Surrogate-model predictions

{"compound": "ZrO2", "system": "mobile interstitial Nb in the +2 charge state, monoclinic", "method": "estimated r2SCAN", "kinetic barrier to long-range diffusion [eV]": 2.64}
{"compound": "GaAs", "space_group": "F-43m", "system": "Zr migration by the interstitial mechanism, zinc-blende, charge +4", "method": "ML-estimated r2SCAN", "migration enthalpy [eV]": 2.06}
{"compound": "Ta", "system": "B_Ta-V_Ta pair, bcc", "method": "ML-predicted r2SCAN", "migration energy [eV]": 1.32}
{"compound": "Si3N4", "space_group": "P63/m", "system": "0 state of P in interstitial configuration, β-phase", "method": "surrogate HSE06", "rate-limiting migration barrier [eV]": 0.63}